HfGaN [Cccm] by ML-DFT (LDA) → compression modulus 159 GPa
AlInZnO$_4$ [R3m] by ML-DFT-r2SCAN → electron effective mass m* 0.30 m0
Ba0.5Ca0.5GeO3/BaTi0.5Ge0.5O3 on SrTiO3(001) by an ML model of a dielectric-dependent hybrid with spin–orbit coupling (remark: this method failed a lab check) → CBM of the second layer relative to the first layer 2.51 eV
UAg4P3S9(010) slab [C2/c], from the bulk band edges by ML-r²SCAN+rVV10 → VBM depth below vacuum 5.23 eV